formula & symmetry & functional & gap to the next-higher conduction band [eV] \\
\hline
strontium tin vanadium oxide (SrSnV2O8) & P-3m1, #164 & ML-r²SCAN & 0.07 \\
Ba3GeO4 & R3m, #160 & ML-r²SCAN & 0.34 \\
La5Zr2BO13 & Pm & ML-r²SCAN & 0.16 \\
Gd(SeH)2Br & P-1, #2 & ML-r²SCAN & 0.11 \\